a tetragonal MnCu₂Ni₃Ge₃(1 0 3) slab in No. 139 was studied in ML-DFT (r2SCAN), where its surface energy σ equals 1.20 J/m^2.
a triclinic ZrHf₇O₁₆(0 1 1̄) slab in No. 1 was studied in ML-DFT (r2SCAN), where its surface energy σ equals 1.47 J/m^2.
Within ML-DFT (r2SCAN), the (31-2) surface of La2Ti2CO9 in C2/m is found to have a surface energy σ of 0.80 J/m^2.
A (213̄0)-oriented surface of hexagonal SnS (tin(II) sulfide) in No. 194 was studied in ML-DFT (r2SCAN), where its surface energy σ equals 0.14 J/m^2.
Within ML-DFT (r2SCAN), a tetragonal CaSc₂Mg(1 1 0) slab in No. 99 is found to have a surface energy σ of 0.87 J/m^2.
a triclinic PtTi₇O₁₆(1 0 1̄) slab in No. 1 was studied in ML-DFT (r2SCAN), where its surface energy σ equals 1.13 J/m^2.
Within ML-DFT (r2SCAN), the (0001) surface of Y2MgTi7C8 in P3 is found to have a surface energy σ of 1.06 J/m^2.
Within ML-DFT (r2SCAN), an orthorhombic Rh₄Si₃As(1 0 0) slab in No. 43 is found to have a surface energy σ of 1.36 J/m^2.
an orthorhombic HfMgSb(0 0 1) slab in No. 62 was studied in ML-DFT (r2SCAN), where its surface energy σ equals 0.78 J/m^2.
a rhombohedral ZnNiAl₄O₈(011̄8) slab in No. 160 was studied in ML-r2SCAN+U, where its surface energy σ equals 1.70 J/m^2.
Within ML-r2SCAN+rVV10, a (0 1 2)-oriented surface of orthorhombic NaSnBr₃ (sodium tin bromide) in No. 33 is found to have a surface energy σ of 0.21 J/m^2.
The (01-12) surface of Sr3Rh7P2 in R-3m was studied in ML-DFT (r2SCAN), where its surface energy σ equals 1.28 J/m^2.
a cubic Sc₂CrS₄(1 1 1) slab in No. 227 was studied in ML-r2SCAN+rVV10, where its surface energy σ equals 0.86 J/m^2.
Within ML-r2SCAN+rVV10, a triclinic Dy₁₂Pb₅S₂₈(1 1̄ 0) slab in No. 1 is found to have a surface energy σ of 0.70 J/m^2.
Within ML-DFT (r2SCAN), the (14-50) surface of SmGd6TmO12 in R-3 is found to have a surface energy σ of 1.26 J/m^2.
Within ML-DFT (r2SCAN), a rhombohedral Sr₂LaBe₂FeO₆(011̄2) slab in No. 166 is found to have a surface energy σ of 0.88 J/m^2.
Within ML-DFT (r2SCAN), the (100) surface of Bi2SiO5 in Pnma is found to have a surface energy σ of 0.48 J/m^2.
Within ML-DFT (r2SCAN), the (112) surface of Sc3PdH4 in P4/mmm is found to have a surface energy σ of 1.27 J/m^2.
The (20-21) surface of Ta2SnGeIr2 in P63/m was studied in ML-DFT (r2SCAN), where its surface energy σ equals 2.03 J/m^2.
The (40-1) surface of Ta3BaO8 in Cm was studied in ML-DFT (r2SCAN), where its surface energy σ equals 0.93 J/m^2.
a rhombohedral Pd₆Ag₂BP(0001) slab in No. 148 was studied in ML-DFT (r2SCAN), where its surface energy σ equals 1.17 J/m^2.
Within ML-DFT (r2SCAN), a tetragonal TaV₄Ru₅(1 1 0) slab in No. 123 is found to have a surface energy σ of 2.54 J/m^2.
a triclinic Nd₃Hg₂RhO₃F₁₁(0 0 1) slab in No. 1 was studied in ML-DFT (r2SCAN), where its surface energy σ equals 0.52 J/m^2.
The (100) surface of Mn2CoRu in F-43m was studied in ML-DFT (r2SCAN), where its surface energy σ equals 2.20 J/m^2.
a hexagonal DyTaN₂(101̄0) slab in No. 194 was studied in ML-DFT (r2SCAN), where its surface energy σ equals 2.16 J/m^2.
Within ML-DFT-PBEsol, an orthorhombic Sc₄HfN₅(0 0 1) slab in No. 71 is found to have a surface energy σ of 1.52 J/m^2.
Within ML-r2SCAN+U, a rhombohedral Mo₂WO₉(101̄4) slab in No. 146 is found to have a surface energy σ of 0.53 J/m^2.
a tetragonal AgCdZnAlS₄(1 1 4) slab in No. 82 was studied in ML-r2SCAN+rVV10, where its surface energy σ equals 0.75 J/m^2.
The (100) surface of Hg2CsBr in Cmcm was studied in ML-r2SCAN+rVV10, where its surface energy σ equals 0.29 J/m^2.
Within ML-DFT (r2SCAN), an orthorhombic GdSn₂O₄(0 0 1) slab in No. 62 is found to have a surface energy σ of 0.38 J/m^2.
a tetragonal Cs₄HgCl₆(1 0 0) slab in No. 128 was studied in ML-r2SCAN+rVV10, where its surface energy σ equals 0.25 J/m^2.
Within ML-DFT-PBEsol, a cubic Sc₃Hf₅Bi₈(3 0 1) slab in No. 204 is found to have a surface energy σ of 0.83 J/m^2.